Estimates from a network trained on simulations for materials that may not exist (not first-principles results):

Within ML-r2SCAN, hexagonal ZrTa₆Sn₆ in P6/mmm is found to have a cohesion energy of 5.77 eV per atom.
triclinic CuAu₉Sn₂ in P1̄ was studied in ML-r2SCAN, where its bandgap calculated with spin–orbit coupling (SOC) equals 0.00 eV.
Within ML-r2SCAN, monoclinic NdB₃O₆ in P2₁/c (300 K) is found to have a lattice thermal diffusivity of 2.71 mm²/s.
monoclinic Sr₃Nb₂Au₄ in C2/m was studied in ML-r2SCAN, where its maximum plasma frequency equals 3.09 eV.
Within ML-r²SCAN+U shifted to the HSE06 gap, cubic Sr₆MnO₈ in Fm3̄m is found to have a limiting efficiency of a 0.5-micrometre-thick solar cell based on the direct absorption spectrum of 1.3 %.
rhombohedral Cs₂Sn₂O₃ in R3̄m was studied in ML-r²SCAN shifted to the HSE06 gap, where its no(589 nm) equals 2.45.
orthorhombic HgBa₃S₄ in Pmn2₁ was studied in ML-r2SCAN, where its F_vib(200 K) equals -9.5 meV per atom.
BaRa7Te8Se21S3 in Pnma was studied in ML-r2SCAN, where its r2SCAN gap without SOC equals 1.20 eV.